Estimates for ideal, clean interfaces

Q: What does estimated r²SCAN+rVV10 give for hexagonal AuSn(0001) with a tetragonal Gd$_{2}$BiO$_{2}$(001) overlayer?
A: The ideal work of separation (W$_{sep}$) is 2.6 J m⁻².

Q: What does estimated r²SCAN+rVV10 give for the interface between TiAl(101) and WSi$_{2}$(110) (remark: this method has passed no lab check, and failed one on pairs that react)?
A: The separation work is 3.71 J m⁻².

Task: estimate the estimated r²SCAN+rVV10 result for the interface between TiN(001) and CaF$_{2}$(111) (remark: this method failed a lab check: a work of adhesion's change between two substrates).
Answer: separation work 0.62 J m⁻²

Q: What does estimated r²SCAN+rVV10 give for P6/mmm TiB2(0001) on Pm-3m TiTc(100)?
A: The ideal work of separation (W$_{sep}$) is 5.7 J m⁻².

Task: estimate the estimated r²SCAN+rVV10 result for orthorhombic CuSe$_{2}$(101) with a hexagonal ZrTe(10$\bar{1}$0) overlayer.
Answer: ideal work of separation (W$_{sep}$) 0.32 J m⁻²

Q: What does estimated r²SCAN+rVV10 give for trigonal ZrTe$_{2}$(0001) with a tetragonal V$_{8}$N(100) overlayer?
A: The ideal work of separation (W$_{sep}$) is 1.89 J m⁻².

Q: What does estimated r²SCAN+rVV10 give for tetragonal CdZnTe$_{2}$(100) [zincblende (110)] with a cubic RbCl(100) overlayer?
A: The ideal work of separation (W$_{sep}$) is 0.2 J m⁻².

Task: estimate the estimated r²SCAN+rVV10 result for orthorhombic KAuO$_{2}$(010) with a cubic PdAs$_{2}$(110) overlayer (remark: this method failed a lab check: work of separation).
Answer: ideal work of separation (W$_{sep}$) 0.29 J m⁻²

Q: What does estimated r²SCAN+rVV10 give for tetragonal LiOH(001) with a cubic ScPt(110) overlayer (remark: this method failed a lab check: work of separation)?
A: The ideal work of separation (W$_{sep}$) is 0.85 J m⁻².

Task: estimate the estimated r²SCAN+rVV10 result for cubic NdZn(100) with a monoclinic MoTe$_{2}$(001) overlayer.
Answer: ideal work of separation (W$_{sep}$) 1.64 J m⁻²

Q: What does estimated r²SCAN+rVV10 give for cubic CuAu$_{3}$(100) with an orthorhombic TiGe$_{2}$(111) overlayer?
A: The ideal work of separation (W$_{sep}$) is 2.31 J m⁻².

Task: estimate the estimated r²SCAN+rVV10 result for tetragonal MoSi$_{2}$(001) with a hexagonal Tm(10$\bar{1}$1) overlayer.
Answer: ideal work of separation (W$_{sep}$) 3.81 J m⁻²

Q: What does estimated r²SCAN+rVV10 give for Al(111) on Ga2O3(010) (β-gallia structure) (remark: this method failed a lab check: a work of adhesion's change between two substrates)?
A: The separation work is 2.19 J m⁻².

Task: estimate the estimated r²SCAN+rVV10 result for Fm-3m Pd(111) on Pm-3m PrMg(111).
Answer: ideal work of separation (W$_{sep}$) 3.94 J m⁻²

Task: estimate the estimated r²SCAN+rVV10 result for cubic BaNbO$_{3}$(111) with an orthorhombic V$_{2}$C(010) overlayer.
Answer: ideal work of separation (W$_{sep}$) 3.3 J m⁻²

Q: What does estimated r²SCAN+rVV10 give for Fd-3m ScNi2(100) on P4132 Ta3Al2C(100)?
A: The ideal work of separation (W$_{sep}$) is 4.4 J m⁻².